Values estimated by a neural network for known or invented materials (not calculations):

Crystal & Space group & Functional & Sunlight absorbed by an opaque piece [%] \\
\hline
HfYPt & P4/nmm & ML-DFT (r2SCAN) & 51.1 \\
ZrNiSi$_2$ & Cmcm & ML-DFT (r2SCAN) & 42.8 \\
Tm$_3$Cu$_4$Ge$_4$ & Immm & ML-DFT (r2SCAN) & 51.0 \\
Nb4ZnGe & P4/mcc & ML-DFT (r2SCAN) & 40.7 \\
Sm$_3$Rh$_3$Al & Cmcm & ML-DFT (r2SCAN) & 41.4 \\
Hf$_4$ScAs & I422 & ML-DFT (r2SCAN) & 44.4 \\
Hf5Ge3Zn & P63/mcm & ML-DFT (r2SCAN) & 47.8 \\
Ti$_{11}$In$_3$Ru$_5$Pt & Immm & ML-DFT (r2SCAN) & 42.8 \\
Hf$_6$RuZn & I4/mmm & ML-DFT (r2SCAN) & 41.0 \\
Ba$_2$Sr$_3$Si$_{10}$Pd$_3$Pt$_5$Rh$_2$ & I-4m2 & ML-DFT (r2SCAN) & 45.4 \\
YPuGaCo & Cmce & ML-DFT (r2SCAN) & 44.2 \\
NdTeSe & Immm & ML-r2SCAN+rVV10 & 53.7 \\
Nb$_5$In & Cmmm & ML-DFT (r2SCAN) & 36.6 \\
V$_2$MnIr & F-43m & ML-DFT (r2SCAN) & 40.2 \\
Ca3Pt2Ag & Cmmm & ML-DFT (r2SCAN) & 32.2 \\
CaMo2CGa & Cmcm & ML-DFT (r2SCAN) & 44.8 \\